Machine-learning estimates, not calculations

[surrogate HSE06] hexagonal La2O3 (P-3m1), F replacing an O atom paired with W at a La site (remark: shallow levels aren't counted): ε(-3/-4) − E_V = 5.06 eV
[estimated HSE06] InGaZnO4 (P2/m), one Si atom in place of a host Ga atom and Sr at a site normally held by In on neighbouring sites, an ordered alloy (remark: shallow levels aren't counted): (+1/0) level measured from the valence band maximum = 0.27 eV
[surrogate HSE06] hafnon, HfSiO4, substitutional Mo on the Si site next to Te substituting for O (remark: shallow levels aren't counted): 0/-1 charge-state transition energy above the VBM = 5.53 eV
[ML-estimated HSE06] monoclinic HfO2, vacant O site beside As at an O site: binding energy for E_F pinned at mid-gap = 1.92 eV
[ML-HSE06] monoclinic ZrO2, Be_Zr-Li_Zr pair (remark: shallow levels aren't counted): -3/-5 level relative to the VBM = 2.43 eV
[ML-predicted r2SCAN] ZnTe (F-43m), Ta in interstitial configuration, q = +1, zinc-blende: rate-limiting migration barrier = 1.26 eV
[ML-HSE06] bixbyite In2O3 (Ia-3), Fe_In-Se_O pair (remark: shallow levels aren't counted): ε(+2/+1) above the valence band maximum = 1.41 eV
[estimated r2SCAN] ZnO (P63mc), interstitial Ru diffusion, wurtzite, charge +1: migration enthalpy = 0.85 eV
[ML-HSE06] SiC (P63mc), interstitial Co carrying total charge 0, 4H: activation energy for migration = 1.34 eV
[estimated r2SCAN] SnO2 (P42/mnm), interstitial Pd atoms, q = +4, rutile: migration barrier = 1.52 eV
[ML-predicted HSE06] α-Al2O3 (R-3c), nearest-neighbor pair of zinc substituting for aluminum and an arsenic atom occupying an oxygen site: binding energy of the complex formed via As_O(+1) + Zn_Al(-1) → As_O–Zn_Al(0) = 0.99 eV
[surrogate HSE06] zinc-blende ZnSe, Mg_Zn substitution beside La on the Zn site: stabilization energy of the pair in La_Zn(+1) + Mg_Zn(0) → La_Zn–Mg_Zn(+1) = 0.07 eV